Surrogate-model predictions

Within ML-predicted r2SCAN+rVV10, CaAg(010) deposited on CaCrO4(100) (remark: this method failed a lab check: work of separation) is found to have a W_sep of 1.81 J/m^2.

Within ML-predicted r2SCAN+rVV10, TiSi2(010) [Cmcm] deposited on MgAl2O4(100) (remark: this method failed a lab check: work of separation) is found to have a W_sep of 2.17 J/m^2.

HfSi(210) deposited on LaN(100) was studied in ML-predicted r2SCAN+rVV10 (remark: this method failed a lab check: work of separation), where its W_sep equals 2.28 J/m^2.

Within ML-predicted r2SCAN+rVV10, Pm-3m Fe4N(100) on Pnma PtSi(100) is found to have a W_sep of 3.95 J/m^2.